Surrogate-model predictions

| Crystal | System | Functional | Association energy (positive = bound) for EF = Ev + Eg/2 [eV] |
|---|---|---|---|
| hexagonal GaN | sodium-magnesium pair (Na(Ga)–Mg(Ga)) | surrogate hybrid DFT (HSE06) | -0.7 |